# Values estimated by a neural network (not calculations)

orthorhombic Al₅Cu₇Hf (space group #44); ML-r²SCAN; elastic constant (C12): 86 GPa
orthorhombic Ca₅Si₇ (space group #64); ML-r²SCAN; elastic constant (C12): 33 GPa
Co2IrGa3 (space group P4/nmm); ML-r²SCAN; elastic constant (C12): 144 GPa
orthorhombic GaPd₃Ir₂ (space group #51); ML-r²SCAN; elastic constant (C12): 184 GPa
tetragonal InNpSe (space group #129); ML-r2SCAN+rVV10; elastic constant (C12): 47 GPa
monoclinic Au₂Pd₈Mn (space group #12); ML-r²SCAN; elastic constant (C12): 150 GPa
MnTiTeO6 (space group P-31c); ML-r2SCAN+U; elastic constant (C12): 140 GPa
orthorhombic ordered Nb₀.₅Ta₀.₅Se₂ (space group #55); ML-r2SCAN+rVV10; elastic constant (C12): 25 GPa
monoclinic PaCuKSe₃ (space group #9); ML-r2SCAN+rVV10; elastic constant (C12): 22 GPa
rhombohedral La₃Sn₅BIr (space group #160); ML-r2SCAN+rVV10; elastic constant (C12): 50 GPa
monoclinic Ce₆SiO₃Cl₂ (space group #12); ML-r²SCAN; elastic constant (C12): 36 GPa
rhombohedral Fe₂PdEr (space group #166); ML-r²SCAN; elastic constant (C12): 91 GPa